# Surrogate-model predictions for materials that may not exist (not first-principles results)

ML-r²SCAN run on CaScCu7Bi2TeS8 (space group R-3m) finished: vibrational free energy (100 K) = 24.8 meV/atom
ML-r²SCAN run on Pd2ZrRh (space group Fm-3m) finished: vibrational free energy (100 K) = 21.2 meV/atom